Pd3Sn on 3C-SiC(001) / ML-r2SCAN with HSE06 band edges (remark: this method failed a lab check) / barrier height ΦBn: 0.74 eV
film of TiRu on Ge (100) / ML-r2SCAN with HSE06 band edges (remark: this method failed a lab check) / barrier height ΦBn: 0.49 eV
film of ScRh3 on GaP (100) / ML-r2SCAN with HSE06 band edges (remark: this method failed a lab check) / barrier height ΦBn: 1.02 eV
film of Ni4B3 on BP (001) / ML-r2SCAN with HSE06 band edges (remark: this method failed a lab check) / barrier height ΦBn: 1.26 eV
film of LaPb3 on AlGaN2 (10-10) / ML-r2SCAN with HSE06 band edges (remark: this method failed a lab check) / barrier height ΦBn: 1.84 eV
film of V2C on CdS (000-1) / ML-r2SCAN with HSE06 band edges (remark: this method failed a lab check) / barrier height ΦBn: 0.33 eV
film of Zr2Rh on CdTe (001) / ML-r2SCAN with HSE06 band edges (remark: this method failed a lab check) / barrier height ΦBn: 0.32 eV
film of Zr3Au on AlGaN2 (0001) / ML-r2SCAN with HSE06 band edges (remark: this method failed a lab check) / barrier height ΦBn: 1.11 eV
film of Rh3Se8 on Ge (100) / ML-r2SCAN with HSE06 band edges (remark: this method failed a lab check) / barrier height ΦBn: 0.46 eV
film of Pt3In on AlSb (110) / ML-r2SCAN with HSE06 band edges (remark: this method failed a lab check) / barrier height ΦBn: 1.01 eV
Ti2AlC on Ge(110) / ML-r2SCAN with HSE06 band edges (remark: this method failed a lab check) / barrier height ΦBn: 0.42 eV
film of Re3B on BAs (001) / ML-r2SCAN with HSE06 band edges (remark: this method failed a lab check) / barrier height ΦBn: 1.25 eV